These calculated values have been blurred a little, so none is exact

| crystal | space group | system | method | binding energy for Ca_Al(-1) + Sc_Al(0) → Ca_Al–Sc_Al(-1) [eV] |
|---|---|---|---|---|
| wurtzite AlN | P63mc | Ca at an Al site next to substitutional Sc on the Al sublattice | approximate HSE06 | 0.21 |